Calculated results with some random noise added

According to approximate HSE, a hydrogen interstitial paired with an aluminum monovacancy in theta-Al2O3 (remark: v_Al(-3) may not be converged) has a pair binding energy (positive if bound) for V_Al^{-3} + H_i^{+1} ⇌ (V_Al-H_i)^{-2} of 3.41 eV.
According to approximate HSE, a nickel interstitial paired with selenium at a substitutional site in Si has a pair binding energy (positive if bound) for neutral pair from neutral constituents of 0.09 eV.
According to approximate HSE, a carbon self-interstitial paired with an arsenic atom occupying a silicon lattice site in 4H-SiC has a (+2/+1) level relative to the valence band maximum of 1.46 eV.
At the approximate HSE level, a phosphorus atom occupying a silicon lattice site paired with a boron atom occupying a silicon lattice site in zircon-type HfSiO4 shows a (+1/0) level relative to the valence band maximum of 1.14 eV.
According to approximate HSE, Mg on Al's site next to S on N's site in wurtzite AlN (P63mc) (remark: at or just beyond a band edge in HSE06) has a (0/-1) level relative to the valence band maximum of 5.44 eV.
At the approximate HSE level, a lutetium atom occupying a hafnium lattice site paired with a carbon atom occupying an oxygen lattice site in monoclinic HfO2 (P2_1/c) (remark: the host may rearrange around C_O–Lu_Hf(+5); C_O–Lu_Hf(+5) may not be converged) shows a (+5/+3) level's depth below the conduction band minimum of 2.96 eV.
According to approximate HSE, a fluorine interstitial paired with a silicon atom occupying a zirconium lattice site in monoclinic ZrO2 (P2_1/c) (remark: Si_Zr–F_i(+1) can rearrange into a lower defect; the host may rearrange around Si_Zr–F_i(0); Si_Zr–F_i can rearrange into a lower defect; the host may rearrange around Si_Zr–F_i(+1)) has a (+1/0) level's depth below the conduction band minimum of 4.63 eV.
According to approximate HSE, a magnesium atom occupying a gallium lattice site paired with a carbon atom occupying a nitrogen lattice site in GaN has a pair binding energy (positive if bound) for neutral pair from neutral constituents of 0.49 eV.
According to approximate HSE, a tin atom occupying an indium lattice site paired with a carbon atom occupying an oxygen lattice site in bixbyite In2O3 has a pair binding energy (positive if bound) for E_F at the CBM of 0.24 eV.